| Compound | Symmetry | Method | Remark | Result |
|---|---|---|---|---|
| Er3AlGa2Ge3O15 | P-1 | ML-r2SCAN + SOC | 4f levels left out | r2SCAN+SOC band gap 4.19 eV |
| CdZrAsP | I2₁2₁2₁ | ML-r2SCAN | - | density of states effective mass for electrons 0.86 m_0 |